These calculated values have been blurred a little, so none is exact.

For a (11-24) grain boundary in Ru with C in hole 1, we find the approximate DFT-r2SCAN GB segregation energy E_seg per defect to be about -1.4 eV.
For a Σ3 twist (110) grain boundary in Cu with S for its roomy atom, the GB segregation energy E_seg per defect at the approximate r2SCAN (Ansatz, relaxing) level of theory is -0.58 eV.
Method: approximate DFT-r2SCAN; property: GB segregation energy E_seg per defect; structure: the Σ9(114) tungsten grain boundary containing an interstitial nitrogen impurity at position 1; value: -1.83 eV.
Here the GB segregation energy E_seg per defect for a Σ = 17 (410) CSL boundary in copper whose large-volume site is occupied by a substitutional oxygen impurity is given by approximate r2SCAN (Ansatz, on a learned potential's structure, coarse mesh) as about -0.77 eV.
Note that the approximate LDA (Quantum ESPRESSO, on a learned potential's structure) GB segregation energy E_seg per defect for a Σ3(112) grain boundary in Mo with its roomy atom taken out, in a 2-fold cell is -0.14 eV.
The GB segregation energy E_seg per defect obtained with approximate DFT-r2SCAN for the 2-fold supercell of a Σ3(112) tungsten boundary whose tight-site atom is replaced by Si is -0.13 eV.
Note on the Ir Σ5(310) GB with B and C interstitials at sites 1 and 2, respectively: GB segregation energy E_seg per defect with approximate DFT-r2SCAN is about -1.7 eV.
Approximate DFT-r2SCAN | a Σ17(530) CSL boundary in Mo (second configuration) missing one host atom each at the expanded and compressed sites | GB segregation energy E_seg per defect | about -3.06 eV
We report the approximate DFT-r2SCAN GB segregation energy E_seg per defect for a (10-11) Ru GB with Cl solute occupying the substitutional site with less free volume as about -1.7 eV.
Note that the approximate r2SCAN (Ansatz, relaxing) GB segregation energy E_seg per defect for a Σ13(134) Cu grain boundary with S at interstitial site 1 is about -0.6 eV.
At the approximate DFT-r2SCAN level, the GB segregation energy E_seg per defect for a Σ27(115) Cu GB with S_Cu at the small-volume site is about -0.37 eV.
Note that the approximate DFT-r2SCAN GB segregation energy E_seg per defect for a Σ7(123) grain boundary in Mo with O in hole 1 is about -2.5 eV.
In the case of a Σ27(552) grain boundary in Mo with S at interstitial site 1, the GB segregation energy E_seg per defect from approximate r2SCAN (VASP, on a learned potential's structure, cutoff ev: 450, mesh ang: 32, semicore: True) is about -2.7 eV.
